Within ML-r2SCAN+rVV10, hexagonal NbN(10-10)/cubic Ca3SnO(110), lattice match 2 (remark: this method failed a lab check) is found to have a separation work of 1.33 J/m^2. Within ML-DFT (r2SCAN), a dilute Fe solute in Co in Im-3m is found to have an impurity solution energy relative to its pure element of 0.01 eV. A (11-20) slab of Pd4Sc3 in R-3, No. 148 was studied in ML-DFT (r2SCAN), where its E_vac − EF equals 3.86 eV. Within ML-DFT (r2SCAN), the (001) surface of CoRhIr2 in P4/mmm is found to have a specific surface energy of 2.78 J/m^2.